Predictions of a model fitted to DFT (not first-principles results)

When amorphous Nb61B23Hf8Zr8 is calculated with ML-r²SCAN (remark: a learned potential made the glass), the density is 8.2 g/cm³.
We ran ML-r²SCAN on amorphous Fe0.66Ta0.07B0.27 (remark: a learned potential made the glass) and found that its density is 8.4 g/cm³.
We ran ML-r2SCAN+rVV10 on amorphous Ca51Hf31Al18 oxynitride with 33% N (remark: a learned potential made the glass) and found that its density is 5.2 g/cm³.
We ran ML-r2SCAN+rVV10 on amorphous Al43Si32Hf25 oxide (remark: a learned potential made the glass) and found that its density is 4.6 g/cm³.
When amorphous Hf0.57Ge0.36Si0.07O2 is calculated with ML-r2SCAN+rVV10 (remark: a learned potential made the glass), the density is 6.9 g/cm³.
When amorphous Si0.64Ca0.29Ga0.07O1.68 is calculated with ML-r2SCAN+rVV10 (remark: a learned potential made the glass), the density is 2.7 g/cm³.
When amorphous aluminum zirconium yttrium hafnium oxynitride (Zr/(Al+Zr+Y+Hf) = 0.33, Y/(Al+Zr+Y+Hf) = 0.12, Hf/(Al+Zr+Y+Hf) = 0.09, N/(N+O) = 0.64) is calculated with ML-r2SCAN+rVV10 (remark: a learned potential made the glass), the density is 5.0 g/cm³.
When amorphous Ge0.17Sb0.23S0.6 is calculated with ML-r2SCAN+rVV10 (remark: a learned potential made the glass), the density is 3.5 g/cm³.
We ran ML-r2SCAN+rVV10 on amorphous Hf83La9Y8 oxynitride with 41% N (remark: a learned potential made the glass) and found that its density is 9.2 g/cm³.
When amorphous Co0.86Y0.11B0.03 is calculated with ML-r²SCAN (remark: a learned potential made the glass), the density is 7.9 g/cm³.
When amorphous Se69Y25Si6 oxide is calculated with ML-r2SCAN+rVV10 (remark: a learned potential made the glass), the density is 4.3 g/cm³.
We ran ML-r2SCAN+rVV10 on amorphous silicon zirconium oxynitride (Zr/(Si+Zr) = 0.21, N/(N+O) = 0.5) (remark: a learned potential made the glass) and found that its density is 3.4 g/cm³.
We ran ML-r2SCAN+rVV10 on amorphous In0.76Mg0.13Ga0.11O1.43 (remark: a learned potential made the glass) and found that its density is 6.4 g/cm³.
We ran ML-r2SCAN+rVV10 on amorphous Zn0.62Hf0.38O1.38 (remark: a learned potential made the glass) and found that its density is 7.4 g/cm³.
When amorphous As0.14Te0.57Se0.29 is calculated with ML-r2SCAN+rVV10 (remark: a learned potential made the glass), the density is 5.3 g/cm³.
We ran ML-r²SCAN on amorphous SiN (atomic ratio Si:N = 70:30) (remark: a learned potential made the glass) and found that its density is 3.4 g/cm³.